Approximate values: calculated results with some random noise added.

What does approximate HSE06 give for the metastable (5+/4+) level relative to the valence band maximum of a F–S defect pair (F(i)–S(O)) in monoclinic hafnium(IV) oxide (P2_1/c) (remark: S_O–F_i(+5) can rearrange into a lower defect; the host may rearrange around S_O–F_i(+5); S_O–F_i(+5) may not be converged; S_O–F_i can rearrange into a lower defect)? 2.61 eV.
Our approximate HSE06 estimate of the E_bind for C(N)^+ + Li(Ga)^0 ⇌ (C(N)-Li(Ga))^+ (positive means attraction) for a Li–C defect pair (Li(Ga)–C(N)) in wurtzite gallium mononitride (remark: C_N–Li_Ga can rearrange into a lower defect) is about 3.02 eV.
With exchange and correlation described by approximate PBE0, the (4−/6−) level relative to the valence band maximum for P on Si's site next to P on Si's site in β-Si3N4 (P63/m) (remark: some electrons of P_Si–P_Si(-4) may be the host's own; P_Si–P_Si(-4) may not be converged; P_Si–P_Si(-6) may not be converged; some electrons of P_Si–P_Si(-6) may be the host's own) is 6.2 eV.
The table lists the approximate r2SCAN energy at the Ge site in the second atomic layer of Si0.75Ge0.25 relative to the main interface site for the Si0.75Ge0.25/Si(001) heterostructure with an interfacial Ge or Si atom replaced by Tl (2D concentration of 1.69×10¹⁴ atoms per cm²) (remark: the alloy is an ordered stand-in) as 0.12 eV.
For a La–La defect pair (La(Zr)–La(Zr)) in HfZrO4 (hafnium zirconate) (Pc, atomically ordered alloy), approximate r2SCAN gives the metastable (−/2−) level relative to the valence band maximum as 0.6 eV.
Approximate HSE06 puts the migration barrier in the (1 0 0) plane for N hopping between interstitial positions in monoclinic zirconium(IV) oxide (P2_1/c, q=+3) at about 1.2 eV.
We report the approximate HSE06 (3+/+) level relative to the valence band maximum for a Sn–Cl defect pair (Sn(Zn)–Cl(O)) in zincite (zinc monoxide) as about 2.40 eV.
The approximate r2SCAN result for the interfacial segregation energy (Ge bulk reference) of interstitial oxygen at the interface of GaAs grown on (110)-oriented germanium (2D concentration of 1.46×10¹⁴ atoms per cm²) is -0.24 eV.
